Machine-learning estimates, not calculations

According to ML-r²SCAN+rVV10, tetragonal PaAs2(001) on top of hexagonal InGaO3(0001) (remark: this method failed a lab check: work of separation) has a work of separation per unit area of 1.85 J m⁻².

According to ML-r²SCAN+rVV10, tetragonal Mo3B2(201) on top of cubic LaS(100) has a work of separation per unit area of 1.9 J m⁻².

According to ML-r²SCAN+rVV10, cubic ZnSe(111)B on top of cubic Li2Te(111) has a work of separation per unit area of 0.82 J m⁻².

At the ML-r²SCAN+rVV10 level, tetragonal TaRu(101) on top of tetragonal FeNi(001) shows a work of separation per unit area of 5.08 J m⁻².

According to ML-r²SCAN+rVV10, cubic HoTl(111) on top of rhombohedral Ni3C(10-14) has a work of separation per unit area of 3.5 J m⁻².

According to ML-r²SCAN+rVV10, monoclinic BiO2(100) on top of hexagonal Al5C3N(0001) has a work of separation per unit area of 0.93 J m⁻².

According to ML-r²SCAN+rVV10, La(001) in contact with Al-terminated Nb2AlC(0001) (remark: this method has passed no lab check, and failed one on pairs that react) has an interface separation energy of 2.29 J m⁻².

According to ML-r²SCAN+rVV10, cubic HfRu(100) on top of cubic KMgF3(100) (remark: this method failed a lab check: work of separation) has a work of separation per unit area of 0.92 J m⁻².

According to ML-r²SCAN+rVV10, P-3m1 Ba3MgNb2O9(0001) on Fd-3m CoAl2O4(111) has a work of separation per unit area of 1.09 J m⁻².

At the ML-r²SCAN+rVV10 level, cubic BaO(100) on top of orthorhombic Bi2MoO6(100) shows a work of separation per unit area of 0.83 J m⁻².

According to ML-r²SCAN+rVV10, cubic NiO(100) on top of cubic GeTe(100) has a work of separation per unit area of 0.76 J m⁻².

According to ML-r²SCAN+rVV10, hexagonal ScTe(10-13) on top of cubic Rh(110) has a work of separation per unit area of 3.79 J m⁻².